Estimates from a network trained on simulations for known or invented materials (not first-principles results).

Formula & Symmetry & Case & Functional & Remark & Result \\
\hline
Ba$_{2}$IrF$_{8}$ & C2/m, no. 12 & - & ML-r2SCAN0 & - & ε$_{inf}$ 2.24 \\
Na2NiO2 & Immm & - & ML-r2SCAN+U & - & formation energy -1.34 eV/atom \\
Cu$_{2}$HgSn$_{2}$O$_{4}$ & P2$_{1}$/c, no. 14 & - & ML-r2SCAN+rVV10 & - & estimated band gap 0.00 eV \\
Ir(111) on CaTiO3(001) (orthorhombic perovskite structure) & - & - & ML-r2SCAN+rVV10 with HSE06 band edges & - & n-SBH 0.57 eV \\
amorphous In$_{0.8}$Mg$_{0.2}$O$_{1.4}$–Si interface & - & - & ML-r2SCAN with hybrid band edges & a learned potential made the glass; this method failed a lab check & CBO (In$_{0.8}$Mg$_{0.2}$O$_{1.4}$ relative to Si) -1.26 eV \\
β-(Al$_{0.25}$Ga$_{0.75}$)$_{2}$O$_{3}$/β-Al$_{0.5}$In$_{0.25}$Ga$_{1.25}$O$_{3}$ heterostructure on β-Al$_{0.25}$In$_{0.5}$Ga$_{1.25}$O$_{3}$(001) & - & - & an ML model of a dielectric-dependent hybrid with spin–orbit coupling & this method failed a lab check & hole barrier from β-Al$_{0.5}$Ga$_{1.5}$O$_{3}$ into β-Al$_{0.5}$In$_{0.25}$Ga$_{1.25}$O$_{3}$ 0.00 eV \\
Be3VGaReNi & Pnma & - & ML-DFT (PBEsol) & - & G 99 GPa \\
amorphous Ga58Co42 oxide & - & - & ML-r2SCAN+rVV10 & a learned potential made the glass & density ρ 5.31 g/cc \\
Ta$_{5}$W$_{4}$B$_{2}$ & R$\bar{3}$m, no. 166 & - & ML-r2SCAN meta-GGA & - & plasma frequency 3.88 eV \\
InAs/MgSe on InAs(110) & - & - & ML-HSE06 with spin–orbit coupling & this method failed a lab check & electron barrier from InAs into MgSe 1.22 eV \\
Sr$_{2}$Si$_{2}$Ag$_{2}$PtO$_{9}$ & C2, no. 5 & - & ML-r2SCAN meta-GGA & without LO-TO splitting & ω$_{max}$(Γ) 972 cm⁻¹ \\
LiBeBiO$_{3}$ & P2$_{1}$/c, no. 14 & (010) face & ML-r2SCAN meta-GGA & - & ionization potential (IP) 5.47 eV \\
AsTeSe2 & C2/c & - & ML-r2SCAN and r2SCAN+rVV10 & - & ε(0) 10.3 \\
Rb2HfAs2 & Ibam & - & ML-r2SCAN meta-GGA & - & ε(0) 11.6 \\
Hf$_{2}$NbFe$_{8}$Zn & P3m1, no. 156 & - & ML-r2SCAN meta-GGA & - & G 82 GPa \\
Ag$_{5}$Au$_{3}$Se$_{4}$ & P1, no. 1 & - & ML-r2SCAN meta-GGA & - & effective hole mass 0.99 m₀ \\
Al0.625Ga0.375As/Ge on Si0.75Ge0.25(001) & - & - & ML-HSE06 with spin–orbit coupling & this method failed a lab check & electron barrier from Al$_{0.625}$Ga$_{0.375}$As into Ge 0.04 eV \\
Te$_{0.73}$Hf$_{0.17}$W$_{0.1}$O$_{2.1}$ glass & - & - & ML-r2SCAN+rVV10 & a learned potential made the glass & E 53 GPa \\
germanium oxynitride glass (GeO$_{0.858}$N$_{0.761}$) & - & - & ML-r2SCAN+rVV10 & a learned potential made the glass & E$_{form}$ -0.96 eV/atom \\
Y2Cu7Zn3 & P2/m & (001) surface & ML-r2SCAN meta-GGA & - & work function 3.91 eV \\
monolayer SnS on Ir(110) & - & - & ML-r2SCAN+rVV10 with HSE06 band edges & this method failed a lab check & n-SBH 0.72 eV \\
NpZn3As3 & R-3 & - & ML-r2SCAN meta-GGA & - & effective mass of electrons 0.43 m₀ \\
La$_{0.77}$C$_{0.2}$H$_{0.03}$ glass (2.696 g/cc) & - & - & ML-r2SCAN+rVV10 & a learned potential made the glass & E$_{form}$ 0.04 eV/atom \\
Pd(HF$_{2}$)F$_{4}$ & C2/m, no. 12 & - & ML-r2SCAN+rVV10 & - & effective hole mass 5.9 m₀ \\
Al$_{3}$Sc(111) on BaF$_{2}$(110) & - & - & ML-r2SCAN+rVV10 & this method failed a lab check & W$_{sep}$ 0.51 J/m2 \\
HgLa$_{2}$Sn$_{3}$Ta$_{2}$O$_{16}$ & P1, no. 1 & temperature: 300 & ML-r2SCAN meta-GGA & - & Tr(κ$_{L}$)/3 of the isotopically pure material at room temperature (BTE, r2SCAN functional) 3.11 W/(m·K) \\
amorphous SiO$_{2}$–Ni$_{3}$Si interface & - & - & ML-r2SCAN meta-GGA & a learned potential made the glass & unrelaxed work of separation 0.51 J/m2 \\
LaScCo$_{2}$O$_{6}$ & P$\bar{6}$m2, no. 187 & - & ML-r2SCAN+U & - & average linear thermal expansion coefficient at room temperature 6.7 ppm/°C \\
NaSnTe & P$\bar{3}$m1, no. 164 & - & ML-r2SCAN meta-GGA & - & estimated band gap 0.00 eV \\
W$_{0.61}$Sn$_{0.39}$O$_{2.61}$ glass & - & - & ML-r2SCAN+rVV10 & a learned potential made the glass & E$_{form}$ -2.05 eV/atom \\
sodium heptafluoroniobate(V) & C2/c, no. 15 & - & ML-r2SCAN meta-GGA & without LO-TO splitting & ω$_{max}$(Γ) 676 cm⁻¹ \\
zinc metasilicate & R$\bar{3}$, no. 148 & - & ML-r2SCAN+U & without LO-TO splitting & ω$_{max}$(Γ) 798 cm⁻¹ \\